ML-r2SCAN+U predicts that TcZnO4 in C2/c, No. 15 has an AU of 2.27. ML-r2SCAN shifted to the HSE06 gap predicts that ZnMoO4 in P2/c has a predicted onset–gap separation (E_onset − E_gap) of 0.222 eV.